Estimates, from a fitted model

For each compound: ML-estimated enthalpy of formation from the elements [eV/atom]; ML-estimated characteristic Debye temperature [K]; ML-estimated bulk modulus [GPa]; ML-estimated highest zone-center phonon frequency [cm⁻¹]; ML-estimated shear modulus [GPa]
Sm2Be26Co9W3 is -0.23, 564, 157, 716, 103
F$_6$GaNa$_3$ is -3.1, 412, 47.9, 577, 25.7
TeSeF4 (Pca21) is -1.7, 182, 18.1, 583, 10.0
Er$_2$Lu$_3$Pr$_3$Sn$_2$O$_{16}$ is -3.4, 405, 161, 704, 74
FeSeI is -0.35, 166, 20.9, 295, 12.8
EuPd3O4 is -1.4, 352, 191, 592, 56
AuS is -0.04, 143, 34.7, 347, 14.0
Ga2GeS5 (Pnma) is -0.79, 290, 35.1, 443, 21.4
Sb3Ru is -0.23, 269, 103, 242, 58
F$_9$Fe$_2$Ga is -2.7, 415, 32.3, 653, 36.6
Br$_4$Er is -1.8, 124, 14.1, 223, 6.8
Ti0.9312Te0.0288S is -1.5, 525, 130, 373, 80
SiSn$_2$ is 0.03, 274, 59, 352, 31.4
Rb$_7$AsS$_6$ is -1.2, 162, 17.0, 390, 7.3
SiSnO$_4$ is -2.5, 571, 133, 1037, 78
Pr$_2$Ge$_2$O$_7$ (P2$_1$/c) is -2.9, 410, 116, 851, 49.0
NaAlSiH$_2$O$_5$ is -2.5, 563, 58, 2548, 36.7
Cu$_2$ZrSe$_3$ is -0.9, 212, 47.2, 247, 23.1
GdV$_3$O$_9$ is -2.7, 355, 73, 978, 29.1
Li$_3$S (P6$_3$/mmc) is -1.2, 563, 34.1, 415, 27.1
BaNa$_3$Cl$_5$ is -2.4, 248, 24.2, 225, 12.5
Y$_3$Al$_{11}$ is -0.40, 410, 79, 357, 40.1
Rb$_2$CrS$_4$ is -1.0, 175, 16.0, 530, 7.4
GeP2 is -0.11, 346, 41.5, 427, 31.2